| Crystal | Symmetry | Case | Functional | Ionisation energy [eV] |
|---|---|---|---|---|
| TiO2 | Pnma | (101) surface | ML-DFT-r2SCAN | 8.0 |